Surrogate-model predictions

GaS(0001) [P6_3/mmc]/FeBO3(0001) [R-3c] interface by ML-r²SCAN+rVV10 → interface separation energy 0.3 J/m²
C2/m TiO(001) on P-6m2 NbN(10-10) by ML-r²SCAN+rVV10 → interface separation energy 2.9 J/m²
Pm-3m VIr3(110) on Fm-3m HgF2(110) by ML-r²SCAN+rVV10 (remark: this method failed a lab check: work of separation) → interface separation energy 3 J/m²
Fd-3m LaRh2(110) on R-3c LaAlO3(11-20) by ML-r²SCAN+rVV10 (remark: this method failed a lab check: work of separation) → interface separation energy 1.8 J/m²
YPt2(111) [Fd-3m]/ZrB12(111) [Fm-3m] interface by ML-r²SCAN+rVV10 → interface separation energy 4.8 J/m²
F-43m ZnSe(100) on P-3m1 La2O2S(01-11) by ML-r²SCAN+rVV10 → interface separation energy 0.8 J/m²
P213 PdGa(110) on F-43m AlP(110) by ML-r²SCAN+rVV10 (remark: this method failed a lab check: work of separation) → interface separation energy 1.6 J/m²
Pt2Ge(11-21) [P-62m]/YbPd(111) [Pm-3m] interface by ML-r²SCAN+rVV10 → interface separation energy 2.9 J/m²
baddeleyite-structured HfO2(001)/Ag(001) interface by ML-r²SCAN+rVV10 (remark: this method failed a lab check: a work of adhesion's change between two substrates) → work of interfacial separation per unit area 0.8 J/m²
K3OI(100) [Pm-3m]/Cu2ZnGeTe4(001) [I-4] interface by ML-r²SCAN+rVV10 → interface separation energy 1.3 J/m²
TaS3(10-1) [P2_1/m]/Nb2O5(111) [C2/c] interface by ML-r²SCAN+rVV10 (remark: this method failed a lab check: work of separation) → interface separation energy 0.3 J/m²
NbIr3(100) [Pm-3m]/CuSbS2(001) [Pnma] interface by ML-r²SCAN+rVV10 (remark: this method failed a lab check: work of separation) → interface separation energy 2.7 J/m²
P4/nmm SnO(001) on Pnma GeSe(001) by ML-r²SCAN+rVV10 → interface separation energy 0.3 J/m²
WB2(10-12) [P6_3/mmc]/PtGe(001) [Pnma] interface by ML-r²SCAN+rVV10 → interface separation energy 2.6 J/m²
ZrO2(101) [P4_2/nmc]/BN(110) [F-43m] interface by ML-r²SCAN+rVV10 → interface separation energy 1.4 J/m²
I4/mcm Mo5Ge3(101) on P4/mbm YB4(110) by ML-r²SCAN+rVV10 → interface separation energy 3.3 J/m²
Cs(110) [Im-3m]/TiO2(110) [P4_2/mnm] interface by ML-r²SCAN+rVV10 (remark: this method failed a lab check: work of separation) → interface separation energy 1.1 J/m²
BaTe2(100) [I4/mcm]/MgTa2O6(100) [P4_2/mnm] interface by ML-r²SCAN+rVV10 → interface separation energy 0.5 J/m²
YPo(100) [Fm-3m]/YOF(0001) [R-3m] interface by ML-r²SCAN+rVV10 (remark: this method failed a lab check: work of separation) → interface separation energy 0.5 J/m²
PtGe2(101) [Pnnm]/NdS(100) [Fm-3m] interface by ML-r²SCAN+rVV10 → interface separation energy 1.6 J/m²
VB(001) [Cmcm]/BaTe2(101) [I4/mcm] interface by ML-r²SCAN+rVV10 (remark: this method failed a lab check: work of separation) → interface separation energy 2 J/m²
Re(10-10) [P6_3/mmc]/ZrSi(001) [Cmcm] interface by ML-r²SCAN+rVV10 → interface separation energy 4.1 J/m²
LaRh(010) [Cmcm]/ZrRu(110) [Pm-3m] interface by ML-r²SCAN+rVV10 → interface separation energy 2.4 J/m²
Mg(0001) on IrSi(011) (MnP structure) by ML-r²SCAN+rVV10 (remark: this method has passed no lab check, and failed one on pairs that react) → work of interfacial separation per unit area 2.3 J/m²